Surrogate-model predictions

Compound & Symmetry & Case & Theory & Remark & Result \\
\hline
α-aluminium oxide & - & Ti$_{Al}$–Cu$_{i}$ pair & ML-predicted HSE06 hybrid DFT & - & binding energy E$_b$ (positive = bound) for n-type limit, E$_F$ = E$_c$ 0.59 eV \\
4H-carborundum & - & As$_{Si}$–Cl$_{Si}$ pair & estimated HSE06 hybrid DFT & - & binding energy E$_b$ (positive = bound) for p-type limit, E$_F$ = E$_v$ -1.4 eV \\
zinc-blende indium monophosphide & F$\bar{4}$3m & Ba$_{In}$–Ni$_{i}$ pair & ML-predicted HSE06 hybrid DFT & shallow levels aren't counted & transition level ε(-1/0) measured from the VBM 0.73 eV \\
hafnium dioxide & Pca2$_1$ & As$_{O}$–Cu$_{Hf}$ pair & ML-predicted HSE06 hybrid DFT & - & binding energy E$_b$ (positive = bound) for E$_F$ = E$_v$ + E$_g$/2 1.33 eV \\
wurtzite GaN & P63mc & Hf on Ga's site next to Mg on Ga's site & surrogate HSE06 hybrid DFT & - & binding energy E$_b$ (positive = bound) for neutral defects 3.61 eV \\
zinc telluride & F$\bar{4}$3m & Mn interstitial migration, zinc-blende, q=+1 & ML-predicted HSE06 hybrid DFT & - & migration barrier 0.48 eV \\
aluminium arsenide & F$\bar{4}$3m & Ru interstitial migration, zinc-blende, q=+1 & ML-r2SCAN meta-GGA & - & migration barrier 0.97 eV \\
Si2N2O & Cmc21 & Fe migration by the interstitial mechanism, orthorhombic, charge +3 & ML-r2SCAN meta-GGA & - & migration barrier 0.76 eV \\
bixbyite In2O3 & Ia-3 & Hf on In's site next to K on In's site & ML-HSE06 hybrid DFT & shallow levels aren't counted & transition level ε(+1/+2) measured from the VBM 0.12 eV \\
rutile titanium(IV) oxide & P4$_2$/mnm & As$_{O}$–Se$_{O}$ pair & surrogate HSE06 hybrid DFT & - & binding energy E$_b$ (positive = bound) for As$_{O}$ (q = +3) + Se$_{O}$ (q = 0) -> (As$_{O}$–Se$_{O}$) (q = +3) 0.61 eV \\
diamond cubic elemental silicon & - & Fe$_{Si}$–Pt$_{Si}$ pair & ML-estimated HSE06 hybrid DFT & shallow levels aren't counted & transition level ε(+1/+2) measured from the VBM 0.05 eV \\
zinc-blende SiGe & F-43m & H on Si's site next to Se on Si's site, an ordered alloy & estimated HSE06 hybrid DFT & shallow levels aren't counted & transition level ε(0/+1) measured down from the CBM 1.09 eV \\